Rough figures, taken from calculations and perturbed at random

* BeO in P63mc, He_i^0, wurtzite: approximate r2SCAN energy barrier for diffusion (excluding formation) (along [0 0 1]) 1.97 eV
* YOF, Sn on Y moving with a neighbouring V_Y [-2], rhombohedral: approximate r2SCAN rate-limiting migration barrier (within the (0 0 1) plane) 3.14 eV
* SnO2 in P42/mnm, -4 state of Zr_Sn bound to a nearest-neighbour Sn vacancy, rutile: approximate r2SCAN migration energy (in all three dimensions) 3.11 eV
* GeO2 in P42/mnm, Si migration by the interstitial mechanism, rutile, charge +2: approximate r2SCAN (remark: At the lowest form or the saddle a carrier is only weakly bound, and spreads over much of the supercell) energy barrier for diffusion (excluding formation) (along [0 0 1]) 1.7 eV
* fcc Pt, Au_Pt–V_Pt complex: approximate r2SCAN activation energy for migration (in all three dimensions) 1.62 eV
* silicon, He in interstitial configuration in the 0 charge state: approximate HSE06 migration barrier (in all three dimensions) 0.77 eV
* Y2O3, +4 state of interstitial Si, bixbyite: approximate r2SCAN rate-limiting migration barrier (in all three dimensions) 2.91 eV
* β-Ga2O3, +5 state of Sb atom at an interstitial site: approximate HSE06 (remark: r2SCAN's barrier changed by +0.42 eV from the smaller supercell to the larger, so it may not be converged in the cell's size; In r2SCAN a form with the displaced host atom further from the guest, or the host further rearranged, lies up to 0.7 eV below the lowest compact form; The r2SCAN search in 90 sites also met a path whose top is at only about 1.3 eV) diffusion barrier (along [0 0 1]) 2.04 eV
* LaAlO3 in R-3c, interstitial As, q = +3, rhombohedral: approximate r2SCAN (remark: At the highest saddle the closed shell isn't the lowest electronic state) migration barrier (in all three dimensions) 1.16 eV
* La2O3 in P-3m1, Fe migration by the vacancy mechanism, hexagonal, on La's site, paired with a vacancy of La, charge -3, unpaired electrons: 5: approximate HSE06 hopping barrier for long-range diffusion (within the (0 0 1) plane) 1.6 eV
* GaN, Zr_Ga–V_Ga pair [-2], wurtzite: approximate r2SCAN long-range migration barrier (in all three dimensions) 2.61 eV
* 4H-SiC, Ni_i with charge 0: approximate r2SCAN diffusion barrier (within the (0 0 1) plane) 1.81 eV
* rock-salt TiN, vacancy-assisted Al on Ti sites (with V_Ti): approximate r2SCAN (remark: The lowest form has the vacancy as far from the guest as the definition allows, so they may repel, and be kept together only by the definition) migration barrier (in all three dimensions) 3.58 eV
* Nb, interstitial O, bcc: approximate r2SCAN energy barrier for diffusion (excluding formation) (in all three dimensions) 0.7 eV
* ZrO2, Na interstitial with charge +1, monoclinic: approximate r2SCAN energy barrier for diffusion (excluding formation) (within the (-1 0 2) plane) 2.55 eV
* cubic BN, diffusing Au interstitials in charge state -1: approximate r2SCAN migration barrier (in all three dimensions) 5.22 eV